Crystal, Symmetry, Method, Hole mass (along c) [m_e]
C15H14N2, Fdd2, ML-r2SCAN+rVV10, 4.8